Compound, Theory, Remark, ΦBn [eV]
ML InSe contacted by Pb(110), ML-r2SCAN+rVV10 with HSE06 band edges, this method failed a lab check, 0.13